{"formula": "Td-WTe2/monolayer h-BN", "xc": "ML-r2SCAN+rVV10", "unrelaxed work of separation W_sep [J m-2]": 0.25}
{"formula": "Al(110)/monolayer BiOCl", "xc": "ML-r2SCAN+rVV10", "unrelaxed work of separation W_sep [J m-2]": 0.34}
{"formula": "Fe(110)/monolayer GeS", "xc": "ML-r2SCAN+rVV10", "unrelaxed work of separation W_sep [J m-2]": 3.27}
{"formula": "RhTe2/monolayer ZrNCl", "xc": "ML-r2SCAN+rVV10", "unrelaxed work of separation W_sep [J m-2]": 0.22}
{"formula": "Bi(0001)/monolayer SnS", "xc": "ML-r2SCAN+rVV10", "unrelaxed work of separation W_sep [J m-2]": 0.38}
{"formula": "Al(110)/monolayer MoSi2N4", "xc": "ML-r2SCAN+rVV10", "unrelaxed work of separation W_sep [J m-2]": 0.28}
{"formula": "Zr(10-10)/monolayer MoS2", "xc": "ML-r2SCAN+rVV10", "unrelaxed work of separation W_sep [J m-2]": 3.11}
{"formula": "NiSi2(110)/monolayer TiS3", "xc": "ML-r2SCAN+rVV10", "unrelaxed work of separation W_sep [J m-2]": 0.56}
{"formula": "Sn(101)/monolayer Bi2Te3", "xc": "ML-r2SCAN+rVV10", "unrelaxed work of separation W_sep [J m-2]": 0.41}
{"formula": "monolayer α-In2Se3 (octahedral In down) on NiAl(110)", "xc": "ML-r2SCAN+rVV10", "unrelaxed work of separation W_sep [J m-2]": 2.31}
{"formula": "RuAl(110)/monolayer SnSe", "xc": "ML-r2SCAN+rVV10", "unrelaxed work of separation W_sep [J m-2]": 2.73}
{"formula": "ZrSiS/monolayer WSe2", "xc": "ML-r2SCAN+rVV10", "unrelaxed work of separation W_sep [J m-2]": 0.31}
{"formula": "AuIn2(111)/monolayer BiOBr", "xc": "ML-r2SCAN+rVV10", "unrelaxed work of separation W_sep [J m-2]": 0.28}
{"formula": "RuO2(110)/monolayer WSi2N4", "xc": "ML-r2SCAN+rVV10", "unrelaxed work of separation W_sep [J m-2]": 0.41}
{"formula": "Sn(101)/monolayer MoSi2N4", "xc": "ML-r2SCAN+rVV10", "unrelaxed work of separation W_sep [J m-2]": 0.29}
{"formula": "Mg(0001)/monolayer WSSe (S side down)", "xc": "ML-r2SCAN+rVV10", "unrelaxed work of separation W_sep [J m-2]": 0.53}
{"formula": "monolayer antimonene on Au(111)", "xc": "ML-r2SCAN+rVV10", "unrelaxed work of separation W_sep [J m-2]": 0.95}
{"formula": "Ta2Se/monolayer h-BN", "xc": "ML-r2SCAN+rVV10", "unrelaxed work of separation W_sep [J m-2]": 0.30}
{"formula": "TaC(100)/monolayer ZrS3", "xc": "ML-r2SCAN+rVV10", "unrelaxed work of separation W_sep [J m-2]": 0.85}
{"formula": "Zn(0001)/monolayer ZrS3", "xc": "ML-r2SCAN+rVV10", "unrelaxed work of separation W_sep [J m-2]": 0.42}
{"formula": "PtTe/monolayer PtSe2", "xc": "ML-r2SCAN+rVV10", "unrelaxed work of separation W_sep [J m-2]": 0.35}
{"formula": "Ni(100)/monolayer phosphorene", "xc": "ML-r2SCAN+rVV10", "unrelaxed work of separation W_sep [J m-2]": 4.22}
{"formula": "Nb(100)/monolayer WSi2N4", "xc": "ML-r2SCAN+rVV10", "unrelaxed work of separation W_sep [J m-2]": 0.79}